Machine-learning estimates, not calculations

Within ML-predicted r2SCAN+rVV10, a fcc Cu(111)/trigonal BaMg2As2(0001) stack (remark: this method failed a lab check: work of separation) is found to have an ideal work of separation of 1.44 J/m^2.
a hexagonal ZrB2(0001)/tetragonal PrOCl(001) stack was studied in ML-predicted r2SCAN+rVV10 (remark: this method failed a lab check: work of separation), where its ideal work of separation equals 0.95 J/m^2.
a cubic ScPt(110)/orthorhombic Ca2Si(100) stack was studied in ML-predicted r2SCAN+rVV10 (remark: this method failed a lab check: work of separation), where its ideal work of separation equals 1.39 J/m^2.
Within ML-predicted r2SCAN+rVV10, a cubic Laves phase PrPt2(111)/monoclinic Pd5B2(100) stack is found to have an ideal work of separation of 3.36 J/m^2.
a tetragonal Ba2CaWO6(110)/defect chalcopyrite ZnIn2Te4(001) stack was studied in ML-predicted r2SCAN+rVV10, where its ideal work of separation equals 0.85 J/m^2.
Within ML-predicted r2SCAN+rVV10, a D03 Fe3Al(100)/cubic NiAl(110) stack is found to have an ideal work of separation of 3.43 J/m^2.
a rutile IrO2(110)/tetragonal CoGa3(100) stack was studied in ML-predicted r2SCAN+rVV10, where its ideal work of separation equals 2.89 J/m^2.
a hexagonal Co(0001)/hexagonal NbB2(10-11) stack was studied in ML-predicted r2SCAN+rVV10, where its ideal work of separation equals 4.2 J/m^2.
Fm-3m ErAs(100) on I4/mmm Th2N2Te(102) was studied in ML-predicted r2SCAN+rVV10 (remark: this method failed a lab check: work of separation), where its ideal work of separation equals 0.98 J/m^2.
Within ML-predicted r2SCAN+rVV10, a CsCl-type TmTl(110)/ilmenite-type CaSnO3(01-12) stack (remark: this method failed a lab check: work of separation) is found to have an ideal work of separation of 2.28 J/m^2.
a rhombohedral Y2C(10-14)/α-SrTa2O6(001) stack was studied in ML-predicted r2SCAN+rVV10 (remark: this method failed a lab check: work of separation), where its ideal work of separation equals 1.93 J/m^2.
a trigonal HfTe2(0001)/cubic Ca(111) stack was studied in ML-predicted r2SCAN+rVV10, where its ideal work of separation equals 1.68 J/m^2.